Rough figures, taken from calculations and perturbed at random

Within approximate DFT-HSE06, a Hf-on-Al substitution adjacent to the O vacancy in alpha-Al2O3 (R-3c) is found to have a pair binding energy (isolated defects minus complex) for neutral pair from neutral constituents of 1.57 eV. A C-on-O substitution adjacent to a S-on-O substitution in monoclinic HfO2 (P21/c) was studied in approximate DFT-HSE06 (remark: the host may rearrange around C_O–S_O(+8); C_O–S_O(+8) may not be converged; the host may rearrange around C_O(+6); C_O(+6) may not be converged; a level of C_O–S_O may be missing), where its pair binding energy (isolated defects minus complex) for (C_O-S_O)[+8] from C_O[+6] + S_O[+2] equals -1.24 eV. An As-on-N substitution adjacent to a H interstitial defect in wurtzite GaN (P63mc) was studied in approximate DFT-HSE06, where its pair binding energy (isolated defects minus complex) for neutral pair from neutral constituents equals 0.22 eV. Within approximate DFT-HSE06, B on C's site next to a vacancy of Si in 4H-SiC (P63mc) (remark: B_C–v_Si can rearrange into a lower defect; v_Si can rearrange into a lower defect) is found to have a pair binding energy (isolated defects minus complex) for (B_C-V_Si)[-3] from B_C[-1] + V_Si[-2] of 0.04 eV. Within approximate DFT-HSE06, a N-on-O substitution adjacent to a Sn-on-Si substitution in α-quartz SiO2 (P3221) is found to have a pair binding energy (isolated defects minus complex) for (N_O-Sn_Si)[0] from N_O[0] + Sn_Si[0] of -0.26 eV. An Al-on-Ti substitution adjacent to a Nb-on-Ti substitution in anatase TiO2 (I41/amd) was studied in approximate DFT-HSE06, where its pair binding energy (isolated defects minus complex) for (Al_Ti-Nb_Ti)[+1] from Al_Ti[0] + Nb_Ti[+1] equals 0.05 eV. Within approximate DFT-HSE06, a Ca-on-Zr substitution adjacent to a Hf-on-Zr substitution in monoclinic ZrO2 (P21/c) (remark: the host may rearrange around Ca_Zr–Hf_Zr(0); the host may rearrange around Ca_Zr(0)) is found to have a pair binding energy (isolated defects minus complex) for (Ca_Zr-Hf_Zr)[0] from Ca_Zr[0] + Hf_Zr[0] of -0.08 eV.